# Surrogate-model predictions for materials that may not exist (not first-principles results)

crystal	method	remark	result
junction between In0.125Al0.125Ga0.75As and AlGaAs (Al fraction 0.1875) on a (001) GaAs substrate	ML-HSE06 with spin–orbit coupling	this method failed a lab check	VBM of In0.125Al0.125Ga0.75As relative to Al0.1875Ga0.8125As 0.09 eV
junction between AlGaAs (Al fraction 0.5) and InGaP (In fraction 0.125) on a (001) GaP substrate	ML-HSE06 with spin–orbit coupling	this method failed a lab check	VBM of Al0.5Ga0.5As relative to In0.125Ga0.875P 0.36 eV
junction between CdTe and Hg0.375Cd0.625S0.3125Te0.6875 on a (001) CdTe substrate	ML-HSE06 with spin–orbit coupling	this method failed a lab check	VBM of CdTe relative to Hg0.375Cd0.625S0.3125Te0.6875 -0.10 eV
junction between ZnCdSe (Zn fraction 0.375) and InAsP (P fraction 0.875) on a (001) InP substrate	ML-HSE06 with spin–orbit coupling	this method failed a lab check	VBM of Zn0.375Cd0.625Se relative to InAs0.125P0.875 -0.41 eV